Machine-learning estimates, not calculations

- R-3m LiPb(10-11) on Cmcm AgCuS(010): ML-estimated r2SCAN+rVV10 (remark: this method failed a lab check: work of separation) interfacial work of separation 1.3 J/m^2
- P63/mmc Pr(0001) on Pmc21 AlInN2(010) [wurtzite (10-10)]: ML-estimated r2SCAN+rVV10 (remark: this method failed a lab check: work of separation) interfacial work of separation 2.8 J/m^2
- ZrO2(001) (tetragonal zirconia structure) covered by Sr(111): ML-estimated r2SCAN+rVV10 (remark: this method failed a lab check: a work of adhesion's change between two substrates) interfacial work of separation 1.4 J/m^2
- Li3PO4(010) (lithiophosphate type) covered by Li(110): ML-estimated r2SCAN+rVV10 (remark: this method failed a lab check: a work of adhesion's change between two substrates) interfacial work of separation 0.7 J/m^2
- cubic GaN(100) with a rutile CoF2(100) overlayer: ML-estimated r2SCAN+rVV10 interfacial work of separation 2.5 J/m^2
- Ta-terminated Ta2AlC(0001) (211 MAX type) covered by Pt(001): ML-estimated r2SCAN+rVV10 (remark: this method has passed no lab check, and failed one on pairs that react) interfacial work of separation 6.7 J/m^2
- P6/mmm ZrB2(10-11) on Fm-3m Pt(111): ML-estimated r2SCAN+rVV10 interfacial work of separation 4.6 J/m^2
- I4/m Ti5Se4(110) on Fm-3m NaH(100): ML-estimated r2SCAN+rVV10 (remark: this method failed a lab check: work of separation) interfacial work of separation 0.8 J/m^2
- hcp Os(0001) with a hexagonal Ti(10-11) overlayer: ML-estimated r2SCAN+rVV10 interfacial work of separation 5.9 J/m^2
- Cu(111) on Ta-ended Ta2AlC(0001) (211 MAX structure): ML-estimated r2SCAN+rVV10 (remark: this method has passed no lab check, and failed one on pairs that react) interfacial work of separation 4.4 J/m^2
- rhombohedral NaScO2(10-14) with a fcc Au(110) overlayer: ML-estimated r2SCAN+rVV10 (remark: this method failed a lab check: work of separation) interfacial work of separation 0.8 J/m^2
- Fd-3m TiW(110) [bcc (110)] on Fm-3m InTe(110): ML-estimated r2SCAN+rVV10 interfacial work of separation 2.6 J/m^2
- trigonal CaO2H2(0001) with a Td-WTe2(001) overlayer: ML-estimated r2SCAN+rVV10 (remark: this method failed a lab check: work of separation) interfacial work of separation 0.2 J/m^2
- LiGaO2(100) (β-NaFeO2 type) covered by Cu3Au(111): ML-estimated r2SCAN+rVV10 (remark: this method failed a lab check: a work of adhesion's change between two substrates) interfacial work of separation 1.5 J/m^2
- Cmcm Hf3AlN(010) on P6/mmm ThIr5(11-21): ML-estimated r2SCAN+rVV10 interfacial work of separation 5.5 J/m^2
- hexagonal Ti2InN(0001) with a B20 PdGa(100) overlayer: ML-estimated r2SCAN+rVV10 interfacial work of separation 3.8 J/m^2